Estimated by a model fitted to DFT

Within surrogate r²SCAN+rVV10, Fm-3m Co2MnSi(111) on P41212 TeO2(110) (remark: this method failed a lab check: work of separation) is found to have a work of separation W_sep of 2.38 J m⁻².

Within surrogate r²SCAN+rVV10, BaAg5(11-21)/TaAs(001) is found to have a work of separation W_sep of 2.13 J m⁻².

hexagonal MoTe2(0001)/NaF(100) was studied in surrogate r²SCAN+rVV10, where its work of separation W_sep equals 0.25 J m⁻².

CuZn(110) on NaCl(001) (rock salt structure) was studied in surrogate r²SCAN+rVV10 (remark: this method failed a lab check: a work of adhesion's change between two substrates), where its work of separation W_sep equals 0.36 J m⁻².